Properties predicted by machine learning for possibly hypothetical materials:

- CoOHCl in P6$_{3}$mc, Ti replacing Co (TiCo): ML-DD-RSH-CAM (remark: further charges may be stable) (1+/0) CTL above the VBM 4.17 eV
- Li2O2 in P63/mmc, Cl on O's site: ML-r2SCAN with HSE06 band edges (remark: further charges may be stable) (1+/0) CTL above the VBM 0.95 eV
- K2SiS4 in P-1, S on Si's site: ML-r2SCAN+rVV10 with HSE06 band edges (remark: further charges may be stable) (1+/0) CTL above the VBM 0.70 eV
- B$_{3}$Sb$_{3}$Te$_{4}$Se$_{8}$ in I222, F replacing Se (FSe): ML-DD-RSH-CAM (remark: further charges may be stable) (1+/0) CTL above the VBM 1.03 eV
- C$_{3}$H$_{4}$BP$_{2}$Cl$_{3}$ in P$\bar{1}$, Se replacing Cl (SeCl): ML-HSE (remark: further charges may be stable) (1+/0) CTL above the VBM 1.02 eV
- C$_{13}$H$_{28}$N$_{2}$O$_{13}$ in P1, H-on-N antisite defect (HN): ML-HSE (remark: further charges may be stable) (1+/0) CTL above the VBM 2.17 eV
- MnYCsSe$_{3}$ in Cmcm, interstitial Se (Se$_\text{i}$): ML-r2SCAN+rVV10 with HSE06 band edges (remark: further charges may be stable) (1+/0) CTL above the VBM 0.47 eV
- Sc$_{2}$O$_{3}$ in Ia$\bar{3}$, interstitial O (O$_\text{i}$): ML-PBE0 (remark: further charges may be stable) (1+/0) CTL above the VBM 1.20 eV
- MgCoCrO4 in P4122, Dy on Mg's site: ML-r2SCAN with HSE06 band edges (remark: further charges may be stable; 4f levels left out) (1+/0) CTL above the VBM 2.63 eV
- InGa2P3 in Cc, Ge on Ga's site: ML-r2SCAN with HSE06 band edges (remark: further charges may be stable) (1+/0) CTL above the VBM 1.96 eV
- Cs$_{2}$SiSeS$_{2}$ in C2/m, interstitial Se (Se$_\text{i}$): ML-HSE (remark: further charges may be stable) (1+/0) CTL above the VBM 0.45 eV
- Na2OsCdH6 in P-3m1, La on H's site: ML-HSE (remark: further charges may be stable) (1+/0) CTL above the VBM 1.85 eV